ML-r2SCAN+rVV10 predicts that Co(0001) on CdF2(110) (fluorite structure) (remark: this method failed a lab check) has a work of separation W_sep of 1.2 J m-2. ML-DFT-r2SCAN gives melt-quenched amorphous silicon boron magnesium zirconium oxide (B/(Si+B+Mg+Zr) = 0.26, Mg/(Si+B+Mg+Zr) = 0.12, Zr/(Si+B+Mg+Zr) = 0.12) (remark: a learned potential made the glass) a zero-frequency dielectric constant of 5.7. ML-r2SCAN with HSE06's shift gives melt-quenched amorphous tantalum barium oxide (Ba/(Ta+Ba) = 0.26) (remark: a learned potential made the glass; this method failed a lab check) a predicted band gap energy by the Tauc method of 4.9 eV. ML-DFT-r2SCAN predicts that LiGeB6 (Cmce) (at 300 K) has an isotope-pure lattice thermal conductivity (LTC) of 21 W/mK. ML-r2SCAN+rVV10 with HSE06 band edges gives ScAl3(110)/Lu2SiO5(11-1) (remark: this method failed a lab check) an n-type SBH of 1.5 eV. ML-HSE06 + spin-orbit coupling predicts that In0.125Al0.4375Ga0.4375Sb/InAs on GaSb(001) (remark: this method failed a lab check) has a conduction band lineup (InAs measured from In0.125Al0.4375Ga0.4375Sb) of -1.3 eV. ML-DFT-r2SCAN predicts that Ra2NbF11 (P-1) has an electron band mass of 35 m_0. ML-r2SCAN+rVV10 with HSE06 band edges gives a vacancy on the Zn sublattice (V_Zn) in ordered Mg0.4Zn0.6Se (I-4m2) (remark: further charges may be stable) an acceptor ionization energy (0/-1) of 1.0 eV. ML-DFT-PBEsol predicts that the (10-11) surface of SeZr3Si4 (P63/mmc) has a surface formation energy of 1.5 J m-2. ML-DFT-r2SCAN predicts that CaMg2MnS4 (I4/mmm) (at 300 K) has an isotope-pure lattice thermal conductivity (LTC) of 4 W/mK. ML-r2SCAN with HSE06 band edges predicts that Mg on Y's site in La3YO6 (R-3) (remark: further charges may be stable) has an acceptor ionization energy (0/-1) of 1.1 eV. ML-r2SCAN with HSE06 band edges gives a native Ac interstitial (Ac_i) in AcOAt (P4/nmm) (in the growth that favours it most) (remark: further charges may be stable) a formation energy (EF = Eg/2) of 4.1 eV.